Estimates from a network trained on simulations for real and hypothetical materials (not first-principles results).

Task: estimate the ML-r2SCAN result for La2Ag6Al9 (P6/mmm).
Answer: interband ε_2 at 1.25 eV 35

Q: What does ML-r2SCAN give for Sr3Ca5Ni7Pt (I-4m2)?
A: The interband ε_2 at 1.25 eV is 22.

Task: estimate the ML-r2SCAN result for Nb2PdPt (P4/mmm).
Answer: interband ε_2 at 1.25 eV 43

Task: estimate the ML-r2SCAN result for Y5Mg4In10Co6 (P4/mmm).
Answer: interband ε_2 at 1.25 eV 31

Task: estimate the ML-r2SCAN result for Y6Ni2Al (Immm).
Answer: interband ε_2 at 1.25 eV 31

Q: What does ML-r2SCAN give for Ti2IrZn5 (Pbam)?
A: The interband ε_2 at 1.25 eV is 32.

Task: estimate the ML-r2SCAN result for CoAs (Cc).
Answer: interband ε_2 at 1.25 eV 27

Task: estimate the ML-r2SCAN result for Sc2Ti2Al5Rh6Au2 (P-4).
Answer: interband ε_2 at 1.25 eV 29

Q: What does ML-r2SCAN give for Ti2Ga5NiIrRh2 (R-3)?
A: The interband ε_2 at 1.25 eV is 30.

Task: estimate the ML-r2SCAN result for Ca5Hf5Mg3Zr2Sn5 (Pmma).
Answer: interband ε_2 at 1.25 eV 23

Task: estimate the ML-r2SCAN result for Hf4SiNi (Cm).
Answer: interband ε_2 at 1.25 eV 31

Q: What does ML-r2SCAN give for Ca3In8Ge3 (Immm)?
A: The interband ε_2 at 1.25 eV is 44.

Q: What does ML-r2SCAN give for ScZr2Sn (P4/mmm)?
A: The interband ε_2 at 1.25 eV is 32.

Task: estimate the ML-r2SCAN result for Y7Zr14Ni9Au (R3m).
Answer: interband ε_2 at 1.25 eV 34

Q: What does ML-r2SCAN give for HfCuSr (P-62m)?
A: The interband ε_2 at 1.25 eV is 24.

Q: What does ML-r2SCAN give for MgPt7P2Bi2 (I4/mmm)?
A: The interband ε_2 at 1.25 eV is 38.